## Sc₂PdGa (Pmma)
ML-r²SCAN results
percentage of solar radiation absorbed by an opaque slab: 44.6 %

## Ta₄TiO₂As (P6̄m2)
ML-r²SCAN results
percentage of solar radiation absorbed by an opaque slab: 43.4 %

## CaPtZnGa (Cmc2₁)
ML-r²SCAN results
percentage of solar radiation absorbed by an opaque slab: 35.3 %

## MgCu₄ (I4/m)
ML-r²SCAN results
percentage of solar radiation absorbed by an opaque slab: 18.7 %